Estimates for ideal, clean interfaces

| Formula | Method | Separation work [J/m²] |
|---|---|---|
| Zr<sub>3</sub>Te(110)/Nb<sub>2</sub>GaC(0001) | ML-predicted r2SCAN+rVV10 | 4.34 |
| Zr<sub>2</sub>Si(101)/ScSi(111) | ML-predicted r2SCAN+rVV10 | 3.29 |
| KCl(110)/GaSb(110) | ML-predicted r2SCAN+rVV10 | 0.45 |
| Fm-3m Al(111) on Pm-3m Sc3InN(110) | ML-predicted r2SCAN+rVV10 | 1.81 |